Neural-network predictions (not first-principles results)

ZnBeSi2As4 (I-4) by ML-DFT-HSE06 => estimated direct band gap 1.8 eV
HfHgN2 (R-3m) by ML-r2SCAN + SOC => spin-splitting strength α in the conduction band 0.000 eV Å
WHfBa2O6 (I4/mmm) by ML-r2SCAN+U => bulk modulus B 173 GPa
Sc4PdRh3La2 (P21/m) by ML-DFT-r2SCAN => absorption cross section per unit volume of a small sphere in water from 700 to 1350 nm 6.0 μm²/μm³
SiGe (40.625% Ge)/SiSn (3.125% Sn) interface, pseudomorphic on Ge(001) by ML-HSE06 + SOC => estimated band gap of Si0.59375Ge0.40625 0.6 eV
Li2SnO6H6 (P21/c) by ML-r2SCAN + SOC => spin-splitting energy ΔE (CB) 0 meV
K2NiSe2O6 (C2/m) by ML-r2SCAN+U => second-order elastic constant C66 36 GPa
Au3RhSn12ZnCs11 (Cmcm) by ML-r2SCAN + SOC => k-linear spin-splitting coefficient of the valence band 0.000 eV Å